cubic Cu3VS4(110) with an orthorhombic CuSe2(010) overlayer was studied in ML-r2SCAN+rVV10 with HSE06 band edges (remark: this method failed a lab check), where its p-type Schottky barrier equals 0.46 eV.
hexagonal NiAs(10-10)/B2 PrHg(110), fit 3 was studied in ML-r2SCAN+rVV10, where its ΔΦ (NiAs relative to PrHg) equals 1.72 eV.
Within ML-r²SCAN, Hf(BH4)2F2 (I-4, no. 82) is found to have a r2SCAN gap without SOC of 5.63 eV.
A (001) slab of lutetium dicarbide (LuC2) (I4/mmm, no. 139) was studied in ML-r²SCAN, where its mean of the two principal surface stresses (tension positive) equals 2.40 N/m.
Within ML-r2SCAN+rVV10, Y3Se4 (I-43d, no. 220) is found to have a resistivity–mean free path product (ρλ) of 25.3 ×10⁻¹⁶ Ω m².
SrYGa3Te7 (Cmm2, no. 35) was studied in ML-r²SCAN, where its frequency of the highest polar LO mode equals 239 cm^-1.
Within ML-r2SCAN+rVV10, (NH4)2Cd(NH3)2(B2O4)Cl2 (P-1, no. 2) is found to have an atomisation energy per atom of 3.91 eV/atom.
Within ML-r²SCAN, WCrGe2 (P6_3/mmc, no. 194) is found to have a maximum spin moment within an atomic sphere of 2.51 μ_B.